Estimated by a model fitted to DFT

ML-predicted DFT-r2SCAN run on 3C-silicon carbide (space group F-43m), interstitial Cd diffusion, charge state +2 finished: migration barrier = 2.19 eV
ML-DFT-r2SCAN run on orthorhombic disilicon dinitride oxide (space group Cmc2_1), interstitial Cr diffusion, charge state 0 finished: migration barrier = 0.42 eV